Machine-learning estimates, not calculations

PbTe(100) covered by TbMg(100) | ML-predicted r2SCAN+rVV10 (remark: this method failed a lab check: work of separation) | separation work: 2.01 J/m2
ferroelectric orthorhombic ZrO2(110) covered by LaZn(110) | ML-predicted r2SCAN+rVV10 (remark: this method failed a lab check: work of separation) | separation work: 2.68 J/m2
ZrGe(110) covered by RuB2(110) | ML-predicted r2SCAN+rVV10 | separation work: 2.99 J/m2
CaMg2Sb2(0001) covered by β-W(111) | ML-predicted r2SCAN+rVV10 (remark: this method failed a lab check: work of separation) | separation work: 2.5 J/m2
NdB6(111) covered by MoP(0001) | ML-predicted r2SCAN+rVV10 | separation work: 3.57 J/m2
CuBr(110) covered by PtP2(100) | ML-predicted r2SCAN+rVV10 | separation work: 0.87 J/m2
I-42m Cu2CdSnS4(001) on Cmc21 Bi2SiO5(100) | ML-predicted r2SCAN+rVV10 | separation work: 0.56 J/m2
I4/mcm V5Si3(100) on Fm-3m GeTe(100) | ML-predicted r2SCAN+rVV10 (remark: this method failed a lab check: work of separation) | separation work: 3.26 J/m2
LaMg2(100) covered by VIr3(100) | ML-predicted r2SCAN+rVV10 | separation work: 3.96 J/m2
Bi2OS2(001) covered by NaYS2(10-14) | ML-predicted r2SCAN+rVV10 | separation work: 0.81 J/m2
Pt2Ge(10-11) covered by TaRu(101) | ML-predicted r2SCAN+rVV10 | separation work: 4.1 J/m2
Cu(001) deposited on KBr(001) | ML-predicted r2SCAN+rVV10 (remark: this method failed a lab check: a work of adhesion's change between two substrates) | ideal work of separation (W_sep): 0.44 J/m2
Fm-3m NdSe(100) on Fm-3m LiBr(100) | ML-predicted r2SCAN+rVV10 (remark: this method failed a lab check: work of separation) | separation work: 0.44 J/m2
K2PdCl6(111) covered by Nb(100) | ML-predicted r2SCAN+rVV10 (remark: this method failed a lab check: work of separation) | separation work: 2.54 J/m2
Ni(100) covered by Ba3SnO(100) | ML-predicted r2SCAN+rVV10 | separation work: 2.32 J/m2
Ti2Se(100) covered by Ta5Si3(211) | ML-predicted r2SCAN+rVV10 | separation work: 3.43 J/m2